Neural-network predictions (not first-principles results)

We ran ML-DFT (r2SCAN) on RhTaO4 (#65) and found that its r2SCAN gap without the coupling is 0.2 eV. We ran ML-DFT (r2SCAN) on Rb3HBrI (#11) and found that its r2SCAN gap without the coupling is 3.7 eV. We ran ML-DFT (r2SCAN) on Y3H12NO14 (P21) and found that its r2SCAN gap without the coupling is 3.9 eV. We ran ML-DFT (r2SCAN) on TiSbO2I (#63) and found that its r2SCAN gap without the coupling is 0.8 eV. We ran ML-DFT (r2SCAN) on B2Se3 (Fddd) and found that its r2SCAN gap without the coupling is 1.9 eV. We ran ML-DFT (r2SCAN) on lead fluorochloride (#129) and found that its r2SCAN gap without the coupling is 4.0 eV. We ran ML-DFT (r2SCAN) on SbAlSeTe2 (Cmcm) and found that its r2SCAN gap without the coupling is 0.9 eV. When rubidium cadmium chloride (#194) is calculated with ML-DFT (r2SCAN), the r2SCAN gap without the coupling is 4.1 eV. We ran ML-DFT (r2SCAN) on AuSn8W7O32 (#1) and found that its r2SCAN gap without the coupling is 0.7 eV. When C15H10ClFO2Te (#2) is calculated with ML-DFT (r2SCAN), the r2SCAN gap without the coupling is 2.3 eV. We ran ML-DFT (r2SCAN) on Zn5CO4F5 (P2/c) and found that its r2SCAN gap without the coupling is 2.2 eV. We ran ML-DFT (r2SCAN) on GaVSi7O18 (#1) and found that its r2SCAN gap without the coupling is 3.2 eV.